Surrogate-model predictions

Q: What does ML-HSE06 give for the nearest-neighbour configuration of one Na atom in place of a host Y atom and substitutional Be on the Y site in cubic Y2O3?
A: The binding energy (positive if they attract) (Be_Y(+1) + Na_Y(0) → Be_Y–Na_Y(+1)) is 1.42 eV.

Q: What does surrogate HSE06 give for a complex of Sn replacing a Hf atom and a Fe atom at an interstitial site in ferroelectric orthorhombic HfO2 (remark: shallow levels aren't counted)?
A: The ε(+1/0) measured down from the conduction band edge is 2.49 eV.

Q: What does ML-estimated HSE06 give for a complex of N occupying one O site and one Ag atom in place of a host Mg atom at nearest-neighbour separation in rock-salt MgO (remark: shallow levels aren't counted)?
A: The location of ε(+3/+2) above the valence band edge is 0.56 eV.

Task: estimate the ML-predicted HSE06 result for P substituting for N next to substitutional W on the Al sublattice in wurtzite AlN.
Answer: binding energy evaluated at the conduction band's bottom 1.06 eV

Task: estimate the surrogate HSE06 result for substitutional Ge on the Zn sublattice paired with the In vacancy in InGaZnO4 in P2/m (an ordered alloy).
Answer: binding energy of the neutral pair 4.77 eV

Task: estimate the estimated HSE06 result for the first-neighbour pair formed by one Re atom in place of a host Ga atom and Y at a site normally held by Ga in wurtzite GaN (remark: shallow levels aren't counted).
Answer: transition level above valence band (0/-1) 3.03 eV

Task: estimate the estimated HSE06 result for P on Sn's site next to interstitial H in rutile SnO2.
Answer: association energy for P_Sn(+1) + H_i(+1) → P_Sn–H_i(+2) 0.13 eV

Q: What does ML-estimated HSE06 give for a single Al vacancy adjacent to a vacant Al site in α-Al2O3 (remark: shallow levels aren't counted)?
A: The ε(0/-1) referenced to the valence band edge is 1.6 eV.

Task: estimate the ML-HSE06 result for one Mn atom in an interstitial position with one Ni atom in an interstitial position as its nearest neighbour in zinc-blende GaSb.
Answer: charge-conserving binding energy for Mn_i(+1) + Ni_i(0) → Mn_i–Ni_i(+1) 0.22 eV

Task: estimate the estimated r2SCAN result for Cd migration by the interstitial mechanism in Si2N2O in Cmc21 (orthorhombic, charge 0).
Answer: migration enthalpy 0.53 eV

Task: estimate the ML-r2SCAN result for substitutional Ta on the Ca sublattice diffusing with a Ca vacancy in the -1 charge state in fluorite CaF2.
Answer: activation energy for migration 2.63 eV

Q: What does ML-predicted HSE06 give for one Mn atom in an interstitial position and the Re-on-Mo substitution side by side in bulk 2H-MoS2 (remark: shallow levels aren't counted)?
A: The ε(+2/+1) above the valence band maximum is 0.67 eV.